YAl0.5Sc0.5O3/NaTaO3 heterostructure, pseudomorphic on Na0.5Ag0.5SbO3(001) by an ML model of a dielectric-dependent hybrid+SOC (remark: this method failed a lab check) → valence-band offset (first layer minus the second layer) 0.17 eV
K0.5Na0.5Ta0.5Nb0.5O3/Sr0.5Pb0.5TiO3 heterostructure, pseudomorphic on SrTiO3(001) by an ML model of a dielectric-dependent hybrid+SOC (remark: this method failed a lab check) → valence-band offset (first layer minus the second layer) -1.25 eV
SrHfO3/AgTa0.25Sb0.75O3 heterostructure, pseudomorphic on Ba0.5Pb0.5HfO3(001) by an ML model of a dielectric-dependent hybrid+SOC (remark: this method failed a lab check) → valence-band offset (first layer minus the second layer) -0.90 eV
β-(Al0.375Ga0.625)2O3/β-(Al0.75Ga0.25)2O3 heterostructure, pseudomorphic on β-Ga2O3(001) by an ML model of a dielectric-dependent hybrid+SOC (remark: this method failed a lab check) → valence-band offset (first layer minus the second layer) 0.23 eV
β-(Al0.75In0.25)2O3/β-Al1.25In0.25Ga0.5O3 heterostructure, pseudomorphic on β-Al0.5In0.25Ga1.25O3(010) by an ML model of a dielectric-dependent hybrid+SOC (remark: this method failed a lab check) → valence-band offset (first layer minus the second layer) -0.10 eV
β-Al1.25In0.25Ga0.5O3/β-AlIn0.25Ga0.75O3 heterostructure, pseudomorphic on β-Al0.25Ga1.75O3(−201) by an ML model of a dielectric-dependent hybrid+SOC (remark: this method failed a lab check) → valence-band offset (first layer minus the second layer) -0.07 eV
CaZrO3/La0.5Y0.5Al0.5Lu0.5O3 heterostructure, pseudomorphic on GdScO3(001) by an ML model of a dielectric-dependent hybrid+SOC (remark: this method failed a lab check) → valence-band offset (first layer minus the second layer) -0.75 eV
AgTa0.25Nb0.75O3/Ba0.5Ca0.5Sn0.25Ge0.75O3 heterostructure, pseudomorphic on KNbO3(001) by an ML model of a dielectric-dependent hybrid+SOC (remark: this method failed a lab check) → valence-band offset (first layer minus the second layer) 0.75 eV